{"compound": "Al₀.₉₃₇₅Ga₀.₀₆₂₅As₀.₀₆₂₅Sb₀.₉₃₇₅–InAsSb (Sb content 6.25%) heterointerface grown on InAs(001)", "method": "ML-HSE06 + SOC", "remark": "this method failed a lab check", "ΔE_c (InAs₀.₉₃₇₅Sb₀.₀₆₂₅ relative to Al₀.₉₃₇₅Ga₀.₀₆₂₅As₀.₀₆₂₅Sb₀.₉₃₇₅) [eV]": -1.4}
{"compound": "Si0.5Ge0.5/Si0.96875Sn0.03125 on Si(001)", "method": "ML-HSE06 + SOC", "remark": "this method failed a lab check", "ΔE_c (Si₀.₉₆₈₇₅Sn₀.₀₃₁₂₅ relative to Si₀.₅Ge₀.₅) [eV]": -0.2}